Learned estimates of DFT results for known or invented materials

[ML-DFT (r2SCAN)] monoclinic B22P3S4 (space group P21/c, monoclinic): bulk elastic modulus = 88 GPa
[ML-r2SCAN, quasi-harmonic to first order] tetragonal AlHg2KSb4 (space group I-4, tetragonal): direction-averaged linear expansion coefficient αL(300 K) computed with the r2SCAN functional = 13.5 ppm/°C
[ML-HSE06 + SOC] In0.1875Ga0.8125As/In0.375Al0.5Ga0.125As on GaAs(001) (remark: this method failed a lab check): VBO (In0.1875Ga0.8125As relative to In0.375Al0.5Ga0.125As) = 0.22 eV
[ML-DFT (r2SCAN)] Nd17Ho6YO36 (space group P1): formation enthalpy = -3.74 eV per atom
[ML-DFT (r2SCAN)] CaHfPt2 (space group P4/mmm), (101) surface: E_vac − EF = 3.33 eV
[ML-r2SCAN+U+rVV10] monoclinic Ba2GeOF6 (space group Cc, monoclinic): me* = 0.60 mₑ
[ML-DFT (r2SCAN)] orthorhombic TaReSb6MoS14 (space group Fdd2, orthorhombic): electronic part of the relative permittivity at the r²SCAN level = 12.5
[ML-DFT (r2SCAN)] amorphous SiO2/HfO2 with an oxide layer of 75% Sr and 25% Yb (remark: a learned potential made the glass; this method failed a lab check; the HfO2 is largely crystalline): ΔVT = -0.976 V
[ML-r2SCAN+rVV10] W(110) on La2O3(0001) (A-type sesquioxide structure) (remark: this method failed a lab check): ideal work of separation (W_sep) = 1.62 J m⁻²
[ML-r2SCAN+D4] orthorhombic Mn7SiS2O14 (space group Immm, orthorhombic): formation enthalpy = -2.00 eV per atom
[ML-PBEsol+U] rhombohedral CsB4O6 (space group R-3c, rhombohedral): static dielectric constant κ = 5.03
[ML-r2SCAN, quasi-harmonic to first order] Sc4Si7 (space group Fmm2): direction-averaged linear expansion coefficient αL(300 K) computed with the r2SCAN functional = 11.8 ppm/°C